| Formula | Method | Remark | Estimated optical band gap (Tauc) [eV] |
|---|---|---|---|
| amorphous Ge27Te37Se29S7 | ML-r²SCAN with HSE06's shift | a learned potential made the glass; this method failed a lab check | 0.9 |
| amorphous Si68Ca25Zr7 oxynitride with 33% N | ML-r²SCAN with HSE06's shift | a learned potential made the glass; this method failed a lab check | 4.4 |
| a-Ga0.43B0.35Zr0.17Te0.05O1.61 | ML-r²SCAN with HSE06's shift | a learned potential made the glass; this method failed a lab check | 5.0 |
| a-In0.61B0.39O1.5 | ML-r²SCAN with HSE06's shift | a learned potential made the glass; this method failed a lab check | 3.1 |
| a-Ti0.74Al0.21Bi0.05O1.87 | ML-r²SCAN with HSE06's shift | a learned potential made the glass; this method failed a lab check | 4.0 |
| amorphous Ge36Si34Zr30 oxide | ML-r²SCAN with HSE06's shift | a learned potential made the glass; this method failed a lab check | 5.6 |
| a-K0.51Si0.39Ge0.1O1.235 | ML-r²SCAN with HSE06's shift | a learned potential made the glass; this method failed a lab check | 5.1 |
| amorphous Hf62Sr38 oxide | ML-r²SCAN with HSE06's shift | a learned potential made the glass; this method failed a lab check | 5.5 |
| amorphous Hf57Ni35Nb8 oxide | ML-r²SCAN with HSE06's shift | a learned potential made the glass; this method failed a lab check | 4.4 |
| amorphous As10Sb43S42Ti5 | ML-r²SCAN with HSE06's shift | a learned potential made the glass; this method failed a lab check | 0.9 |
| a-Ta0.77Ti0.15Nb0.08O2.425 | ML-r²SCAN with HSE06's shift | a learned potential made the glass; this method failed a lab check | 4.4 |
| amorphous Al40Si31Ti29 oxide | ML-r²SCAN with HSE06's shift | a learned potential made the glass; this method failed a lab check | 4.4 |
| a-Ag4Ba24Sb10Se62 | ML-r²SCAN with HSE06's shift | a learned potential made the glass; this method failed a lab check | 1.7 |
| a-Te0.35Al0.3Zn0.19Sn0.16O1.66 | ML-r²SCAN with HSE06's shift | a learned potential made the glass; this method failed a lab check | 3.7 |
| a-Al0.37Ti0.36Y0.27O1.68 | ML-r²SCAN with HSE06's shift | a learned potential made the glass; this method failed a lab check | 4.4 |
| amorphous Fe60Ti31La9 oxide | ML-r²SCAN with HSE06's shift | a learned potential made the glass; this method failed a lab check | 4.0 |
| melt-quenched amorphous AlBCaSiOx (Al:B:Ca:Si = 56:30:7:7) | ML-r²SCAN with HSE06's shift | a learned potential made the glass; this method failed a lab check | 6.4 |
| a-Al58Ge11S21Sb10 | ML-r²SCAN with HSE06's shift | a learned potential made the glass; this method failed a lab check | 1.5 |
| amorphous Mo90Pb10 oxide | ML-r²SCAN with HSE06's shift | a learned potential made the glass; this method failed a lab check | 3.9 |
| a-Sb13Se7Te80 | ML-r²SCAN with HSE06's shift | a learned potential made the glass; this method failed a lab check | 0.5 |
| amorphous Y92Zn8 oxide | ML-r²SCAN with HSE06's shift | a learned potential made the glass; this method failed a lab check | 4.9 |
| a-Si0.63Sr0.3B0.07OxNy (N/(N+O) = 0.59) | ML-r²SCAN with HSE06's shift | a learned potential made the glass; this method failed a lab check | 4.6 |
| a-Hf0.79Si0.11Al0.1O1.95 | ML-r²SCAN with HSE06's shift | a learned potential made the glass; this method failed a lab check | 5.6 |
| a-As22Ge78 | ML-r²SCAN with HSE06's shift | a learned potential made the glass; this method failed a lab check | 0.5 |
| amorphous Ge19In50Ti31 alloy | ML-r²SCAN with HSE06's shift | a learned potential made the glass; this method failed a lab check | 1.7 |
| a-Pb0.32La0.24Si0.22Ba0.22O1.34 | ML-r²SCAN with HSE06's shift | a learned potential made the glass; this method failed a lab check | 3.2 |
| a-Hf0.48B0.34P0.18O1.92 | ML-r²SCAN with HSE06's shift | a learned potential made the glass; this method failed a lab check | 6.0 |
| a-Al0.65W0.35O2.025 | ML-r²SCAN with HSE06's shift | a learned potential made the glass; this method failed a lab check | 4.3 |
| a-B0.48Ta0.23Mg0.16Si0.13O1.715 | ML-r²SCAN with HSE06's shift | a learned potential made the glass; this method failed a lab check | 5.2 |
| amorphous Zn82Al18 oxide | ML-r²SCAN with HSE06's shift | a learned potential made the glass; this method failed a lab check | 2.6 |
| amorphous In52Al26P22 oxide | ML-r²SCAN with HSE06's shift | a learned potential made the glass; this method failed a lab check | 3.5 |
| a-Si0.39Al0.32Hf0.25Ti0.04O1.84 | ML-r²SCAN with HSE06's shift | a learned potential made the glass; this method failed a lab check | 4.8 |